In0.5625Ga0.4375As/ZnS0.75Te0.25 on GaAs(001) by ML-HSE06+SOC -> estimated band gap of the second layer 2.18 eV
InP/In0.3125Al0.6875As0.9375P0.0625 heterojunction, strained to InP (001) by ML-HSE06+SOC -> estimated band gap of the second layer 1.73 eV
In0.6875Ga0.3125As0.8125P0.1875/In0.625Al0.375As on InP(001) by ML-HSE06+SOC -> estimated band gap of the second layer 1.14 eV
InxGa1−xAs (x = 0.5625)/Zn0.8125Mg0.1875S0.375Te0.625 heterojunction, strained to InP (001) by ML-HSE06+SOC -> estimated band gap of the second layer 1.97 eV
HgxMg1−xTe (x = 0.625)/Hg0.375Cd0.625Se0.5625Te0.4375 heterojunction, strained to CdTe (001) by ML-HSE06+SOC -> estimated band gap of the second layer 0.363 eV
ZnS0.125Te0.875/In0.5Al0.5As on GaSb(001) by ML-HSE06+SOC -> estimated band gap of the second layer 1.00 eV
AlAs1−xSbx (x = 0.4375)/Cd0.5Mg0.5S0.4375Se0.5625 heterojunction, strained to GaAs0.875Sb0.125 (001) by ML-HSE06+SOC -> estimated band gap of the second layer 2.49 eV
In0.25Ga0.75P/In0.4375Al0.5625As0.25P0.75 on AlSb(001) by ML-HSE06+SOC -> estimated band gap of the second layer 1.01 eV